compound	symmetry	functional	result
orthorhombic SrCu2GaAl2	Cmcm	ML-DFT-r2SCAN	interband ε2 (1 eV) 28.9
rhombohedral Ba4N2HI	R-3m	ML-r²SCAN+rVV10 shifted to the HSE06 gap	refractive index at 589 nm (across c) 2.61
cubic ZrRu2La	Fm-3m	ML-DFT-r2SCAN	absorption of a small sphere in water (700 to 1350 nm) 5.31 μm²/μm³
hexagonal La2CoSb3	P63/mmc	ML-r²SCAN+rVV10	width of hyperbolic range 0.000 eV
orthorhombic Mg3SiAs4	Pnma	ML-DFT-r2SCAN	distance to the next valence band 0.002 eV
RaTeO3	P21/m	ML-DFT-r2SCAN	strongest infrared line 618 cm-1
rhombohedral GaFeBCO6	R-3	ML-r²SCAN+U	electron mass (along c) 11.9 m_e
stannite CuZn2GaS4	-	ML-r²SCAN+SOC	r2SCAN gap with the coupling 1.74 eV